Surrogate-model predictions for known or invented materials

When Au1 Fr1 Np1 Te3 (space group Cmcm) is calculated with ML-r2SCAN+rVV10 (remark: without LO-TO splitting), the highest zone-center phonon frequency is 158 cm⁻¹.
We ran an ML model of a dielectric-dependent hybrid + spin-orbit coupling on the KNb₀.₅Sb₀.₅O₃–LaGa₀.₅In₀.₅O₃ heterointerface on KTaO₃(001) (remark: this method failed a lab check) and found that its hole barrier from the first layer into the second is -0.32 eV.
We ran ML-r²SCAN on a (112̄3)-oriented O8 Sc2 Sr3 surface (space group R3̄m) and found that its ionization potential is 4.53 eV.
When amorphous SiO2/HfO2 with an oxide layer of 50% Ga and 50% Sc is calculated with ML-r²SCAN (remark: a learned potential made the glass; this method failed a lab check; the HfO2 is largely crystalline), the threshold shift is -0.034 V.
We ran ML-r²SCAN on Ca4 P4 Si1 (space group P4₂/nmc) and found that its formation energy is -1.19 eV per atom.
We ran ML-r²SCAN on a (111)-oriented Gd1 Ru1 surface (space group Fm3̄m) and found that its surface energy is 1.29 J/m².
We ran ML-r²SCAN on ZnH₄C₄O₄ (space group C2/c) (remark: without LO-TO splitting) and found that its highest zone-center phonon frequency is 3115 cm⁻¹.
We ran ML-r2SCAN+rVV10 with HSE06 band edges on Mg₂GeO₄(110) contacted by YPt₃(110) (remark: this method failed a lab check) and found that its electron barrier is 1.80 eV.
We ran ML-r²SCAN on a (011̄2)-oriented O3 W1 surface (space group R3c) and found that its ionization potential is 8.42 eV.
When La at the Hg position (LaHg) in Ag2 Ge1 Hg1 Te4 (space group Pc) (in the growth that favours it most) is calculated with ML-r2SCAN with HSE06 band edges (remark: further charges may be stable), the formation energy with Fermi level in mid gap is 1.51 eV.
We ran ML-r²SCAN on a (130)-oriented Cr1 O1 Ti3 surface (space group Cmcm) and found that its work function is 3.88 eV.
When a (110)-oriented Hf1 Rh6 V1 surface (space group P4/mmm) is calculated with ML-r²SCAN, the surface energy is 2.60 J/m².
We ran ML-r2SCAN+rVV10 on Ba2Zr2In4Sb5 (space group P-6m2) and found that its predicted band gap is 0.00 eV.
When amorphous Se69Ge22Cu9 oxide is calculated with ML-r2SCAN+rVV10 (remark: a learned potential made the glass), the density is 4.19 g/cm³.
When Ca3 Fe2 Ga8 Ge3 O24 (space group P1̄) is calculated with ML-r2SCAN+U, the mean electron effective mass is 21.3 electron masses.
We ran ML-r²SCAN on amorphous 76BaO-15TiO₂-9HfO₂ (mol%) (remark: a learned potential made the glass) and found that its static dielectric constant is 16.8.